crystal, symmetry, theory, atomic volume [Å^3/atom]
intermetallic Li11Pt2Au2, P4/mmm, ML-r²SCAN, 14.8
yttrium iron vanadium sulfide (Y15FeV16S64), I-4m2, ML-r²SCAN, 21.4
CaLaTiWO6, Pc, ML-r²SCAN+U, 12.3
As1 Ca2 Ge1 In1, P2_1/m, ML-r²SCAN+rVV10, 27.1
intermetallic La2TiBi3, Immm, ML-r²SCAN+rVV10, 32.0
BaCaLiSb2, P-4m2, ML-r²SCAN+rVV10, 31.7
Cu15SrAl4, P4/mmm, ML-r²SCAN, 13.3
intermetallic NdRuFe, P6_3mc, ML-r²SCAN, 18.7